SAs (Pnnm)
functional: ML-DFT-HSE06
predicted band gap: 1.6 eV

monoclinic calcium lithium scandium sulfide (CaLiScS₃) (P2₁/m, no. 11)
functional: ML-DFT-HSE06
predicted band gap: 2.4 eV

trigonal lithium indium antimonide (Li₃InSb₂) (P3̄m1, no. 164)
functional: ML-DFT-HSE06
predicted band gap: 0.0 eV

tetragonal Cs₄P₂IBrCl₁₀ (P4/mmm, no. 123)
functional: ML-HSEsol
predicted band gap: 1.7 eV